Estimates for ideal, clean interfaces

We ran surrogate r2SCAN+rVV10 on δ-TaNi₃(001)/orthorhombic Si₂N₂O(100) (remark: this method failed a lab check: work of separation) and found that its interface separation energy is 2.9 J/m².
When hexagonal Si₃N₄(101̄0)/tetragonal CaHCl(001) is calculated with surrogate r2SCAN+rVV10, the interface separation energy is 0.4 J/m².
When Pnma Cr3C(001) on P63/mmc Sr(10-11) is calculated with surrogate r2SCAN+rVV10, the interface separation energy is 2.4 J/m².
When hexagonal Pt₂B(0001)/orthorhombic YSi(010) is calculated with surrogate r2SCAN+rVV10, the interface separation energy is 3.2 J/m².
When hexagonal NbAu₂(112̄0)/MoSi2-type OsAl₂(101) is calculated with surrogate r2SCAN+rVV10 (remark: this method failed a lab check: work of separation), the interface separation energy is 3.5 J/m².
We ran surrogate r2SCAN+rVV10 on tetragonal NbP(001)/cubic Ca₃BiN(100) (remark: this method failed a lab check: work of separation) and found that its interface separation energy is 2 J/m².
When tetragonal BAsO₄(100)/tetragonal ScVO₄(101) is calculated with surrogate r2SCAN+rVV10, the interface separation energy is 0.6 J/m².
We ran surrogate r2SCAN+rVV10 on a Tl(0001)/SrMoO₄(001) (scheelite structure) stack (remark: this method failed a lab check: a work of adhesion's change between two substrates) and found that its work of interfacial separation per unit area is 0.4 J/m².
When R-3c RhF3(01-12) on Fdd2 PdF4(100) is calculated with surrogate r2SCAN+rVV10, the interface separation energy is 1.5 J/m².
When B3 AlSb(111)B/rhombohedral CaCO₃(0001) is calculated with surrogate r2SCAN+rVV10, the interface separation energy is 0.7 J/m².
When a Cd(0001)/YAlO₃(001) (orthorhombic perovskite structure) stack is calculated with surrogate r2SCAN+rVV10 (remark: this method failed a lab check: a work of adhesion's change between two substrates), the work of interfacial separation per unit area is 0.6 J/m².
When C49 ZrSi₂(010)/orthorhombic CrB(010) is calculated with surrogate r2SCAN+rVV10, the interface separation energy is 4.8 J/m².
When Cmcm ScGe(001) on I41/a HfGeO4(001) is calculated with surrogate r2SCAN+rVV10 (remark: this method failed a lab check: work of separation), the interface separation energy is 1.9 J/m².
We ran surrogate r2SCAN+rVV10 on a Pb(001)/Na₂O(111) (antifluorite structure) stack (remark: this method failed a lab check: a work of adhesion's change between two substrates) and found that its work of interfacial separation per unit area is 0.4 J/m².
We ran surrogate r2SCAN+rVV10 on cubic TbHg(100)/hexagonal Mg(0001) and found that its interface separation energy is 1.6 J/m².
We ran surrogate r2SCAN+rVV10 on P4132 Nb3Al2C(100) on I4/mcm Nb5Si3(100) and found that its interface separation energy is 4.1 J/m².